| Crystal | Space group | Functional | Maximum longitudinal piezoelectric coefficient d$_{33}$* [pC/N] |
|---|---|---|---|
| K$_2$RaSnTe$_4$ | No. 121 | ML-r2SCAN | 19 |
| Sr$_3$Ta(O$_2$)$_4$ | No. 121 | ML-r2SCAN | 11 |
| SrNb$_2$O$_6$ (strontium metaniobate) | No. 20 | ML-r2SCAN | 1 |
| ordered Mg$_{0.5}$Zn$_{0.5}$Se | No. 122 | ML-r2SCAN | 2 |